Learned estimates of DFT results (not simulated directly):

KLiNpSe3 in Cmcm, #63 by ML-r2SCAN+rVV10 and HSE06 → static dielectric constant 10.9